A fitted model's guesses for possibly hypothetical materials:

Cu2SnTe3(101) on a cubic La2O3(110) substrate
functional: ML-r²SCAN+rVV10 with HSE06 band edges
remark: this method failed a lab check
n-SBH: 2.37 eV

IrP2 (space group P21/c), (100) surface
functional: ML-r2SCAN
VBM depth below vacuum: 5.48 eV

In(101) on a BeO2H2(001) substrate
functional: ML-r²SCAN+rVV10 with HSE06 band edges
remark: this method failed a lab check
n-SBH: 2.14 eV

film of LiOH(001) on MoSe2(0001)
functional: ML-r²SCAN+rVV10 with HSE06 band edges
valence band offset ΔE_v (positive if lower in MoSe2): -1.03 eV

Rb2SiO3 (space group P21/c)
functional: ML-r2SCAN
predicted VBM–CBM gap: 4.27 eV

crystalline AgTi on amorphous HfO2
functional: ML-r2SCAN
remark: a learned potential made the glass; this method failed a lab check
WF_eff: 3.68 eV

Zn9Li5 (space group C2/m), (710) surface
functional: an ML model of the study of adsorption in HSE06+D4 (starting from r²SCAN's structures)
E_ads(H) from HSE06+D4: -0.22 eV

GaO9Ta3 (space group Pnma)
functional: ML-r2SCAN
m_h*: 3.06 m₀